# ML estimates for real and hypothetical materials

We ran ML-DFT-r2SCAN on NaSc2S4 (space group Fd-3m) and found that its bulk modulus B0 is 55 GPa. We ran ML-DFT-r2SCAN on Sr and Sb on each other's sites in Sr2Hf2SbClO7 (space group C2/c) (charge: 0) and found that its defect formation energy E_form of a closely spaced antisite pair is 1.49 eV. When Y2C(0001) deposited on AlF3(10-14), coincidence cell 2 is calculated with ML-r2SCAN+rVV10 with HSE06 band edges (remark: this method failed a lab check), the ΦBn is 2.23 eV. We ran ML-DFT-r2SCAN on the (10-1) surface plane of Ba2SiO4 (space group P2_1/c) and found that its ionization energy is 4.75 eV.